Estimates, from a fitted model

Table. ML-estimated bulk modulus B [GPa].
Ti3C, 143
TiTeCl, 27.4
Sn3Ce5Br, 56
K1.46Na0.54MgC2O6, 55
P2O2, 12.5
Ti0.12V0.88, 151
CeMn4, 83
YbHSe2, 48.9
ErTa4, 141
GaP2, 71
GdPd3B0.176Ru0.264, 149
Nd0.81Sr0.19NiO2, 135
Nb1.97Si2.03 (Pm-3n, cubic), 194
SnGa4SeS6, 37.2
Sn5Sc4Si6 (Cmc21, orthorhombic), 82
ZrI2Se6, 19.9